Estimates, from a fitted model

ML-estimated elastic constant C11 [gigapascals]:
Cl6MnTe: 26.0
Mn2.43Fe0.47Ba0.12In1.98Ge0.05Si2.95O12: 245
ordered Cs0.5Rb0.5Cl: 36.9
Al4C2NiTb: 262
EuNbRh: 154
germanium carbide: 399
MnCu2Ge: 120
RbCl0.9I0.1: 33.9
MoTaTi: 276
Ta0.9Nb0.1: 272
Bi2Zn3O6: 113
CeRhSn5: 135
MgBI2Cl3: 23.9
Ru4Sb12Y: 176
Ho0.6Lu1.4Ti2O7: 342
BaSe3Te: 46.5
BrO3Tl: 51
O17Se15: 27.9
CdTe3: 46.1
Rh0.9O0.1: 417
C2CaCuO6: 166
cesium cadmium triiodide: 24.2
NbV0.97AsRh0.03: 292
Ni4Si12Sm: 225